Estimated by a model fitted to DFT

a film of γ′-Cu3Al (100) on fcc Cu (110) was studied in ML-estimated r2SCAN+rVV10, where its work of separation W_sep equals 2.96 J/m2.

a film of tetragonal CrO2 (100) on orthorhombic Mo2C (101) was studied in ML-estimated r2SCAN+rVV10, where its work of separation W_sep equals 3.03 J/m2.

Within ML-estimated r2SCAN+rVV10, Pm-3m NiAl(110) on Pnma ZrGe(001) is found to have a work of separation W_sep of 2.25 J/m2.

Within ML-estimated r2SCAN+rVV10, a film of hexagonal Mg (0001) on tetragonal TiAl (101) is found to have a work of separation W_sep of 2.05 J/m2.

K (110) on a ZrN (001) substrate was studied in ML-estimated r2SCAN+rVV10 (remark: this method has passed no lab check, and failed one on pairs that react), where its work of separation W_sep equals 0.54 J/m2.

Within ML-estimated r2SCAN+rVV10, a film of cubic ScPt3 (111) on hexagonal LaCu2 (10-10) is found to have a work of separation W_sep of 3.29 J/m2.

Within ML-estimated r2SCAN+rVV10, a film of fcc Co (100) on tetragonal CsAuCl3 (112) (remark: this method failed a lab check: work of separation) is found to have a work of separation W_sep of 1.75 J/m2.

Within ML-estimated r2SCAN+rVV10, Fm-3m VN(100) on P4/mmm MnAl(001) is found to have a work of separation W_sep of 4.14 J/m2.